Output of a DFT surrogate for known or invented materials:

crystal & functional & interface energy [J m⁻²] \\
\hline
RuGa on Si(111), with segregated W & ML-r²SCAN & 0.14 \\